Estimates, from a fitted model

ML-estimated energy of formation [eV/atom]:
LaIn is -0.59
Gd₄Hg₂TeO₁₁ is -2.57
Mn₄Ta₁.₉Rb₀.₁S₉ is -1.08
Bi₀.₉₁Sb₀.₀₉ is 0.00
Mg₆C₅ is 0.02
Ga₂FeNi is -0.30
Y2CuP6SO22 is -2.57
GaBMo is -0.36